Predictions of a model fitted to DFT for materials that may not exist

ML-r2SCAN run on CaMgCr4Ag4Se16 (Amm2) finished: K_0 = 46.3 GPa
ML-HSE06 run on TiZr7O16 (Immm) (remark: without LO-TO splitting) finished: top zone-centre optical mode = 783 cm^-1
ML-r2SCAN+rVV10 run on cubic CuAu3 (100) covered by cubic Ag (100) (remark: this method failed a lab check) finished: interface separation energy = 2.55 J/m2
ML-r2SCAN+rVV10 run on KCd2Cl5 (Cmcm) finished: m_e* = 0.43 m₀
ML-HSE06 on a learned potential's paths run on FeInO3 (R-3), In vacancy migration, ion charge: 2, path: the easiest finished: activation energy for migration = 1.72 eV
ML-r2SCAN with HSE06 band edges run on Y2Si2O7 (P21/c), As on Si's site, in the growth that favours it most (remark: further charges may be stable) finished: defect formation energy with E_F halfway between the VBM and CBM = 1.13 eV
ML-r2SCAN+rVV10 run on amorphous Zn55As18W15Sn12 oxide (remark: a learned potential made the glass) finished: per-atom formation energy = -1.78 eV/atom
ML-r2SCAN+rVV10 run on CsScW2O8(0001) (P-3m1) finished: IP = 6.67 eV
ML-r2SCAN run on Sr5GaGe2 (I4/mcm) finished: room-temperature resistivity = 131 micro-ohm cm
ML-HSE06 on a learned potential's paths run on La2Te3 (R-3m), La migration by the interstitial mechanism, charge: 3, path: the easiest finished: activation energy for migration = 1.26 eV
an ML model of a dielectric-dependent hybrid with spin–orbit coupling run on LaGa0.5Lu0.5O3/La0.5Bi0.5ScO3 on PbSnO3(001) (remark: this method failed a lab check) finished: valence band offset (LaGa0.5Lu0.5O3 relative to La0.5Bi0.5ScO3) = -0.47 eV
ML-r2SCAN+rVV10 run on amorphous bismuth tellurium oxide (Bi0.89Te0.11O1.555) (remark: a learned potential made the glass) finished: per-atom formation energy = -1.27 eV/atom
ML-r2SCAN with HSE06 band edges run on Na3BN2 (P21/c), As substituting for N, at the chemical potential limit most favorable to the defect (remark: further charges may be stable) finished: defect formation energy with E_F halfway between the VBM and CBM = 1.76 eV
ML-r2SCAN+U run on MnSb2O6 (P321) finished: effective mass of a hole (m*_h) = 10.7 m₀
ML-r2SCAN with HSE06 band edges run on Cu2HgGeSeS3 (Cm), Fe substituting for Hg, at the chemical potential limit most favorable to the defect (remark: further charges may be stable) finished: defect formation energy with E_F halfway between the VBM and CBM = 0.26 eV
ML-r2SCAN+rVV10 on a learned potential's paths run on Ba3SnS (Pnma), interstitial Ba diffusion, ion charge: 2, path: the easiest finished: activation energy for migration = 0.22 eV